Estimates, from a fitted model

For each compound: ML-estimated bandgap [eV]; ML-estimated hardness [HV]; ML-estimated thermal conductivity [W/(m K)]
MgTa₂O₅.₇S₀.₃ 3.8 942 3.36
Tm₂MgAs₄Pb₆Se₂₀ 1.1 128 0.444
SbHO₂ 3.4 238 2.35
LaSbS₄ (Ibam) 2.1 195 1.25
Al0.96Ga0.04N 5.9 1822 49.1
Zn₀.₂₉Cu₁.₇₁O 2.0 293 2.42
K₃SmI₆ 3.4 49.8 0.57
Al₃Fe 0.28 633 6.9
Mn₀.₉₉Ru₀.₀₁ReO₄ 1.1 829 4.88
C₀.₈₅O₀.₁₅ 2.4 2029 35.3
Ba₂Sr₂IrO₆ 0.8 699 1.73
Sn₀.₈In₀.₂Sb₂Te₄ (R-3m) 0.38 65 0.66
RuP₃SiS₁₁ 1.9 280 2.56
Eu₂SiTb₂O₈ 3.3 1051 3.55
KLiS₅ 2.4 111 1.33
Cd₀.₃Ba₁.₇Zn₀.₂B₂S₅.₂ 3.3 257 1.00
Cs₃Sb₀.₀₉Bi₁.₉₁Cl₉ 3.1 66 0.298
Cd₆GeP₅N₄Cl₁₃ 3.3 179 1.00
SiAsPd 0.8 659 8.4
PbZr₂Se₅ 0.9 179 1.55
Bi₁.₈₈CrFeNd₀.₁₂O₆ 2.0 679 2.10
Zn₃As₀.₅₉Sb₁.₄₁ 0.50 191 1.80
In0.84Sb1.16Se0.3 0.44 208 6.6
In₀.₂₃Ga₀.₇₇P 2.2 776 20.0
SrNd2Ti3O10 3.3 891 1.52
Cr2PbO4 2.1 835 3.38
Cs2SnBr4.3Cl1.7 3.3 70 0.53
Eu₄InAgSe₆ 1.6 208 0.88
Cs₆Dy₂₁Se₃₄Br 1.8 230 1.08
MgTa₁.₉₈Nb₀.₀₂O₆ (Pbcn) 4.3 1020 3.86
Cu₃Hg₀.₀₂O₀.₀₈N₀.₉₂ (Pm-3m) 1.3 395 4.37
Fe₀.₅₂Ni₁.₄₈P₂S₆ 1.5 306 3.98